Approximate values from a learned model for real and hypothetical materials (not calculations)

ML-r2SCAN meta-GGA predicts that triclinic C₇H₁₂O₄ (space group P1̄) has an electron effective mass m* of 6 m_e.